# ML estimates for known or invented materials

At the ML-r2SCAN level, Ca4Mg4Si3Ge (F-43m) (at 300 K) shows a thermal diffusivity α (lattice only) of 2.5 mm²/s.

At the ML-r2SCAN level, Sr2ZnSe3 (Pnma) (at 300 K) shows a thermal diffusivity α (lattice only) of 1.1 mm²/s.

According to ML-r2SCAN, BaZnAsF (P4/nmm, No. 129) (for T = 300 K) has a thermal diffusivity α (lattice only) of 2.2 mm²/s.

At the ML-r2SCAN level, LaGaCr2Se6 (P2_1/m, No. 11) (for T = 300 K) shows a thermal diffusivity α (lattice only) of 1.8 mm²/s.

According to ML-r2SCAN, Mg3SiSe (Pnma, No. 62) (for T = 300 K) has a thermal diffusivity α (lattice only) of 1.2 mm²/s.

According to ML-r2SCAN+U, Ba2Cu3O8 (C2/m, No. 12) (for T = 300 K) has a thermal diffusivity α (lattice only) of 1.7 mm²/s.

At the ML-r2SCAN level, Ge2TaO6 (C2/c, No. 15) (for T = 300 K) shows a thermal diffusivity α (lattice only) of 1.3 mm²/s.

According to ML-r2SCAN+U, Sr3Al2O6 (I4/mmm, No. 139) (for T = 300 K) has a thermal diffusivity α (lattice only) of 3.5 mm²/s.